Rough figures, taken from calculations and perturbed at random

1. SrTiO3 [I4/mcm], Pd migration by the interstitial mechanism, tetragonal, charge +2: approximate HSE06 rate-limiting migration barrier (in all three dimensions) 3.58 eV
2. ZnTe [F-43m], P migration by the interstitial mechanism, zinc-blende, charge -1: approximate r2SCAN (remark: The final single points moved r2SCAN's barrier by -0.15 eV, so it depends on the k-points, or on which electronic state a run finds) energy barrier for diffusion (excluding formation) (at least along [1 0 -1]) 0.46 eV
3. ZrSiO4 [I41/amd], Ta migration by the interstitial mechanism, zircon-type, charge +5: approximate r2SCAN long-range migration barrier (along [0 0 1]) 1.95 eV
4. YOF, interstitial Mn with charge +3, rhombohedral, unpaired electrons: 4: approximate r2SCAN (remark: r2SCAN's barrier changed by +0.32 eV from the smaller supercell to the larger, so it may not be converged in the cell's size; In r2SCAN a form with the displaced host atom further from the guest, or the host further rearranged, lies up to 0.4 eV below the lowest compact form; In r2SCAN the search met a form with two or more host atoms on other elements' sites, 2.9 eV under the path's top; The r2SCAN search in 96 sites also met a path whose top is at only about 2.0 eV; The lowest form's or the saddle's largest moves, in the smaller cell and then in HSE06, add up to over 0.8 Å, so HSE06's value is less sure) diffusion barrier (within the (0 0 1) plane) 3.19 eV